Estimates, from a fitted model

Each compound, then its ML-estimated band gap [eV]
Cs0.6Rb0.4GdO2: 4.57
Al0.03Sn0.97O2: 3.91
Cs4MgSi2Se6: 2.99
Tm2Ca3O5S: 4.61
Ba0.08Eu1.92PCl: 1.15
K2La2WS6: 1.49
HfRb2Br6: 3.97
Ga1.97Sn0.03O3: 4.96
La5.4Nd0.6Br7: 0.62
CsTm(CuS2)2: 1.70
ZnCd2Te2.6Se0.4: 1.66
AgTbBaSe3: 2.06
InPb2I7 [P-1]: 2.19
ZrVSr2O6: 1.03
Ho4Se3O4: 1.86
CsRbZn2Se3: 2.93